A fitted model's guesses for materials that may not exist

crystal; symmetry; system; theory; remark; result
Zn2Ga2PN5; P21; -; ML-r2SCAN+rVV10; -; total magnetic moment per atom 0.000 μB/atom
intermetallic La3RuIn; Pm-3m, #221; -; ML-r2SCAN meta-GGA; -; reflectance at 450 nm 49.3 %
Ba3Be3N5 (barium beryllium nitride); P-1, #2; -; ML-r2SCAN meta-GGA; -; second-order elastic constant C12 46 GPa
HfTePd4Zn2; P4/mmm, #123; -; ML-r2SCAN meta-GGA; -; crystallographic density Dx 10.6 g/cm³
CaFeAgGe (calcium iron silver germanide); Cmcm, #63; -; ML-r2SCAN+rVV10; -; magnetic energy difference ΔE = E_other − EFM (lowest-energy other order) -65 meV per magnetic atom
V4Co2AgGe4Ir; Cm, #8; -; ML-r2SCAN shifted to the HSE06 gap; -; optical anisotropy Δn (589 nm) 0.44
intermetallic Hf8Tl3Hg3Pd2; C2/m, #12; -; ML-r2SCAN meta-GGA; -; cohesive energy including spin-orbit coupling 4.10 eV/atom
Sn4Bi6Sb3Pb8; P4mm, #99; -; ML-r2SCAN+rVV10; -; reflectance at 650 nm 76.7 %
K2HfO3; Cmcm; -; ML-r2SCAN meta-GGA; -; largest phonon DOS gap 45 cm-1
RuSi2O6; P21/c; (11-2) surface; ML-r2SCAN meta-GGA; -; average surface stress (fxx + fyy)/2 (positive in tension) -0.08 N/m
La2Sb3Sn3; I4/mmm, #139; -; ML-r2SCAN meta-GGA; -; average imaginary part of the interband relative permittivity (800–2500 nm) 46.4
Fr2BeF4; I4/mmm; -; ML-r2SCAN meta-GGA; -; formation energy with SOC -3.23 eV/atom
ScCu2P2 (scandium copper phosphide); P-3m1, #164; -; ML-r2SCAN meta-GGA; -; luminous transmittance T_lum for a 10 nm thin film 42.3 %
CsHI6; C2/m, #12; -; ML-r2SCAN+rVV10; -; ΔE(VB1–VB2) 0.115 eV
ordered ZnSiSb0.5As1.5; C2, #5; Li-on-Zn substitution; ML-HSE06 hybrid DFT; further charges may be stable; acceptor level (-/0) below Ec 1.38 eV
NdAl3(BO3)4; R32; -; ML-r2SCAN meta-GGA; -; maximum longitudinal piezoelectric strain coefficient 6.4 pC/N
chalcopyrite BeSnP2; -; Ru-on-Sn substitution; ML-r2SCAN, against HSE06's band edges; -; deepest defect level measured from the nearest band edge 0.62 eV
Y6Cr2Ga10Ge3Ru12; Pmmm, #47; -; ML-r2SCAN meta-GGA; -; unscreened intraband plasma energy 2.51 eV
ZrAsN; P21/c, #14; -; ML-r2SCAN+rVV10; -; imaginary dielectric function ε2 (interband only) at 5 eV 11.0
Bi5Ge3Si; P63/mcm, #193; -; ML-r2SCAN meta-GGA; -; ratio of bulk modulus to shear modulus 3.02
Mn2TaSe4 (manganese tantalum selenide); P-1, #2; -; ML-r2SCAN meta-GGA; -; Im(ε) at 633 nm 8.3
InGaAs2; I-42d; Mg on Ga's site, in the growth that favours it most; ML-r2SCAN+rVV10 with HSE06 band edges; further charges may be stable; charge-state 0 formation energy (EF at the VB maximum) 0.85 eV
Cu2CaSnSe4 (copper calcium tin selenide); I-4, #82; at T = 300 K; ML-r2SCAN meta-GGA; -; percent 4-phonon contribution to τ⁻¹ of heat-carrying phonons 21.0
intermetallic Ca2Zn15Al2; R-3m, #166; -; ML-r2SCAN meta-GGA; -; solar energy absorption of an opaque layer 29.0 %